rhombohedral Sn₄InPt₃Gd₂ in R-3m; ML-r2SCAN; formation energy E_f calculated with spin–orbit coupling (SOC) -0.74 eV/atom